Source of all values: a machine-learned model estimating the named method's output, not calculations or measurements. Some random noise has been added.

The trapping energy (energy released when the neutral cluster binds one more neutral interstitial) that ML-predicted HSE06 assigns to one Pt atom in an interstitial position attached to a dopant-vacancy complex of composition SbV in silicon is 4.3 eV.
ML-predicted HSE06 binding energy (drop in energy from two distant neutral defects to one neutral pair) for an extra Ni atom between lattice sites and W at an interstitial site on neighbouring sites in SiGe, ordered as zinc blende (the real alloy is random): 1.1 eV.
Our ML-predicted HSE06 estimate of the binding energy of the added interstitial for the Ru_i defect attached to a vacant site bordered by four Mg in substitutional positions in silicon (remark: all defects neutral) is 3.0 eV.
The ML-predicted HSE06 functional places the binding energy (cost of moving the two defects far apart, all species neutral) for an extra Ru atom between lattice sites in the first coordination shell of F substituting for N in GaN (P63mc) at 1.9 eV.
Turning to CoAl(110) on Co-ended CoSi(111) (FeSi structure) with a sheet density of 9.8e14 O atoms per cm² where the two meet (remark: not checked against measurements), the ML-predicted r2SCAN relaxed work of separation (impurity left on the energetically preferred surface) amounts to about 1.04 J/m².
The entry for substitutional Al at the Si(001) face beneath a layer of ZrCr2 (relaxed from COD 1524738) (remark: an idealized interface) records the ML-predicted r2SCAN dopant segregation energy as about -1.52 eV.
Here the interface segregation energy (referenced to the dopant inside the semiconductor, negative if the best interface site attracts it) for an interstitial Ru atom at the interface that Si(001) forms with amorphous HfSiO4 (remark: an idealized interface; a learned potential made the glass) is given by ML-predicted r2SCAN as -0.03 eV.
Checked the ML-predicted r2SCAN relaxed film-substrate work of separation for rhenium diboride-type ReB2(10-10) covered first with 5.6 atoms/nm² of B and then with Cd(0001) (remark: not checked against measurements) and got 1.26 J/m2.
What does ML-predicted HSE06 give for the defect-pair binding energy of Na at a site normally held by W directly beside the Bi_Se substitutional defect in monolayer WSe2 (remark: all defects neutral)? 0.96 eV.
